ML-hybrid DFT (HSE06) gives O-site Cl (Cl_O) in orthorhombic Cs3IO5 (Cmcm) (remark: further charges may be stable) a (0/+1) CTL above the VBM of 1.6 eV.

an ML model of a dielectric-dependent hybrid + SOC gives the La0.5Y0.5Al0.5In0.5O3/PbTiO3 interface on SrZr0.25Hf0.75O3(001) (remark: this method failed a lab check) a VBO (La0.5Y0.5Al0.5In0.5O3 relative to PbTiO3) of -1.2 eV.

ML-r2SCANh gives tetragonal In2GaP3 (I-4m2) (remark: without LO-TO splitting) a highest phonon wavenumber at q = 0 (without LO–TO splitting) of 363 cm^-1.

ML-r2SCAN+U predicts that the Lu_Ni–Ni_Lu double antisite in monoclinic Lu2NiRhO6 (P21/c) (charge: 0) has a defect formation energy E_form of a closely spaced antisite pair of 1.4 eV.

ML-r2SCAN+rVV10 gives trigonal K4Ba3Y6Bi9S2O21 (P3m1) a bulk modulus of 63 GPa.

ML-r2SCAN+rVV10 with HSE06 band edges gives a cubic Ar(111)/mullite-type Bi2Al4O9(100) junction, coincidence cell 2 a VBO (Ar relative to Bi2Al4O9) of -5.4 eV.

an ML model of a learned potential predicts that amorphous Sb24Ta7Te52S17 has a density ρ of 5.5 g/cm3.

ML-r2SCAN+rVV10 predicts that 2L-CrS3 (remark: this method failed a lab check) has a separation energy per unit area of 0.33 J/m².

ML-r2SCAN+rVV10 gives Cs2Ce2PuSe6 (C2/m) a plasma frequency of 0.3 eV.

ML-DFT (r2SCAN) predicts that amorphous Si81La19 oxynitride with 19% N (remark: a learned potential made the glass) has a predicted electronic band gap taking tail states into account of 3.6 eV.

ML-r2SCAN+U predicts that MgFe3GePtO9 (P-1) (at 300 K) has a κ_lat without phonon-isotope scattering of 9 W/(m·K).

an ML model of a dielectric-dependent hybrid + SOC predicts that YAlO3/NaTaO3 on KTaO3(001) (remark: this method failed a lab check) has a CBO (NaTaO3 relative to YAlO3) of -2.5 eV.

ML-hybrid DFT (HSE06) predicts that monoclinic La2Cu2O5 (011) (C2/c) (from the bulk band edges) has an ionization potential of 5.5 eV.

ML-DFT (r2SCAN) predicts that LiNbScAl (F-43m) has a bulk modulus of 89 GPa.

ML-DFT (r2SCAN) predicts that orthorhombic Sc6Co3Ge3Pd3Pt8 (Amm2) has a formation energy per atom of -0.9 eV/atom.

ML-DFT (r2SCAN) predicts that cubic Ta4Os2N (211) (Fd-3m) has a surface energy of 3.0 J/m².